Estimated by a model fitted to DFT

alpha-quartz SiO2 (P3221), empty Si lattice site as a nearest neighbour of a single K interstitial
functional: estimated HSE06
remark: shallow levels aren't counted
-1/-2 level relative to the VBM: 4.85 eV

2H-WSe2 (P63/mmc), nearest-neighbor pair of a Be_i interstitial and tungsten on the selenium site
functional: estimated HSE06
remark: shallow levels aren't counted
(+1/0) level measured from the valence band maximum: 1.04 eV

zinc-blende InP, Ba on In's site next to Ta on In's site
functional: estimated HSE06
remark: shallow levels aren't counted
thermodynamic charge transition level (+1/0) from the valence band: 1.28 eV

2H-MoS2 (P63/mmc), nearest-neighbour pair of one Mg atom in place of a host Mo atom and the Ta_Mo substitutional defect
functional: estimated HSE06
remark: shallow levels aren't counted
E(-2/-3) − E_VBM: 1.18 eV

β-Ga2O3, Ba at a site normally held by Ga directly beside Hf at a site normally held by Ga
functional: estimated HSE06
remark: shallow levels aren't counted
+1/0 thermodynamic level (from VBM): 0.94 eV

hexagonal La2O3, Fe-on-La substitution as a nearest neighbour of one Li atom in an interstitial position
functional: ML-HSE06
remark: shallow levels aren't counted
thermodynamic +2/+1 level above the valence band: 0.83 eV

wurtzite AlN, nearest-neighbour configuration of the K interstitial and a single Cr interstitial
functional: ML-HSE06
remark: shallow levels aren't counted
transition level above valence band (+1/0): 4.75 eV

rhombohedral LaAlO3 (R-3c), nearest-neighbor pair of an O vacancy and Zr substituting for La
functional: ML-estimated HSE06
remark: shallow levels aren't counted
transition level above valence band (+3/+2): 3.62 eV

monoclinic HfO2, vacancy on the hafnium site next to a nickel interstitial
functional: estimated HSE06
remark: shallow levels aren't counted
transition level above valence band (0/-1): 1.78 eV

hafnon, HfSiO4, aluminum substituting for silicon paired with a missing silicon atom
functional: ML-HSE06
remark: shallow levels aren't counted
transition level above valence band (+1/0): 0.59 eV

ZrSiO4 (I41/amd), one Hf atom in place of a host Zr atom paired with one Li atom in place of a host Zr atom at nearest-neighbour distance
functional: ML-predicted HSE06
remark: shallow levels aren't counted
ε(-1/-3) − E_V: 1.65 eV

zinc-blende AlAs (F-43m), complex of F in place of one As atom and Ta substituting for Al
functional: surrogate HSE06
remark: shallow levels aren't counted
transition level above valence band (+2/+1): 0.87 eV

SiGe, ordered as zinc blende (the real alloy is random), Au atom occupying a Ge site next to a Be_i interstitial
functional: estimated HSE06
remark: shallow levels aren't counted
thermodynamic +1/0 level above the valence band: 0.26 eV

zinc-blende ZnTe, Cl-on-Te substitution with Ti occupying one Zn site as its nearest neighbour
functional: ML-HSE06
remark: shallow levels aren't counted
(0/-1) level measured from the valence band maximum: 1.8 eV

silicon, As_Si substitutional defect and one Cu atom in an interstitial position side by side
functional: ML-estimated HSE06
remark: shallow levels aren't counted
energy of the +1/0 transition above the valence band top: 0.76 eV

α-Al2O3, nearest-neighbor pair of lithium replacing an aluminum atom and calcium in place of one aluminum atom
functional: surrogate HSE06
remark: shallow levels aren't counted
ε(+1/0) − E_V: 0.72 eV